Surrogate-model predictions

compound, functional, remark, work of separation [J/m²]
AuCu3-type TmIn3(100) grown on cubic magnesium germanide (110), ML-estimated r2SCAN+rVV10, this method failed a lab check: work of separation, 1.49
cubic FeNi3(111) grown on orthorhombic chromium sulfide bromide (001), ML-estimated r2SCAN+rVV10, this method failed a lab check: work of separation, 0.33